Machine-learning estimates, not calculations

## hexagonal TiSe(10-10)/hexagonal Ti(0001) junction
surrogate r2SCAN+rVV10 results
work of separation: 2.7 J/m²

## interface between Sr(001) and Ti-terminated Ti2SnC(0001)
surrogate r2SCAN+rVV10 results
remark: this method has passed no lab check, and failed one on pairs that react
work of separation: 1.6 J/m²

## fcc Al(111)/tetragonal MoO2(101) junction
surrogate r2SCAN+rVV10 results
work of separation: 2.3 J/m²

## Pnnm NiSb2(101) on I41/amd WB(112)
surrogate r2SCAN+rVV10 results
work of separation: 2 J/m²

## I4/mcm Nb5Si3(100) on Pnma TiSi(210)
surrogate r2SCAN+rVV10 results
work of separation: 3.6 J/m²

## Pm-3m TiRe(110) on R-3m Bi(0001)
surrogate r2SCAN+rVV10 results
work of separation: 2.2 J/m²

## cubic V3Ge(110)/perovskite LaLuO3(100) junction
surrogate r2SCAN+rVV10 results
remark: this method failed a lab check: work of separation
work of separation: 2.2 J/m²

## Pm-3m PrCd(111) on P63/mmc Ta2AlC(0001)
surrogate r2SCAN+rVV10 results
work of separation: 3.1 J/m²

## cubic RbF(100)/cubic Li2S(110) junction
surrogate r2SCAN+rVV10 results
work of separation: 0.5 J/m²

## orthorhombic RuB2(100)/orthorhombic FeB(001) junction
surrogate r2SCAN+rVV10 results
work of separation: 3.4 J/m²

## fcc Al(100)/rock-salt KI(110) junction
surrogate r2SCAN+rVV10 results
remark: this method failed a lab check: work of separation
work of separation: 0.3 J/m²

## AlB2-type YSi2(10-10)/tetragonal Ti5Te4(100) junction
surrogate r2SCAN+rVV10 results
work of separation: 0.5 J/m²

## D03 Fe3Al(111)/bcc Cr(110) junction
surrogate r2SCAN+rVV10 results
work of separation: 4 J/m²

## tetragonal TiSb2(101)/cubic ZrRu(100) junction
surrogate r2SCAN+rVV10 results
work of separation: 3.5 J/m²

## P4/mmm PdHg(110) on Pm-3n Nb3Pt(111)
surrogate r2SCAN+rVV10 results
work of separation: 3 J/m²

## rhombohedral PdCoO2(0001)/tetragonal HgI2(001) junction
surrogate r2SCAN+rVV10 results
remark: this method failed a lab check: work of separation
work of separation: 1.8 J/m²

## tetragonal Mo5Ge3(101)/orthorhombic Cu2GeTe3(121) junction
surrogate r2SCAN+rVV10 results
work of separation: 2.6 J/m²

## hexagonal Tc(10-10)/tetragonal V3B2(100) junction
surrogate r2SCAN+rVV10 results
work of separation: 5.7 J/m²

## orthorhombic PtGe(001)/rock-salt ThSe(100) junction
surrogate r2SCAN+rVV10 results
work of separation: 1.9 J/m²

## interface between Cu(001) and Sc2Si2O7(110)
surrogate r2SCAN+rVV10 results
remark: this method failed a lab check: a work of adhesion's change between two substrates
work of separation: 0.8 J/m²

## hexagonal NbN(10-10)/cubic TmMg(110) junction
surrogate r2SCAN+rVV10 results
work of separation: 3.3 J/m²

## interface between Rh(001) and Ti-terminated Ti5Si3(0001)
surrogate r2SCAN+rVV10 results
remark: this method has passed no lab check, and failed one on pairs that react
work of separation: 5.6 J/m²

## cubic NbO(100)/hexagonal WN(10-12) junction
surrogate r2SCAN+rVV10 results
work of separation: 4.7 J/m²

## cubic LaS(100)/cubic CaO(100) junction
surrogate r2SCAN+rVV10 results
remark: this method failed a lab check: work of separation
work of separation: 0.6 J/m²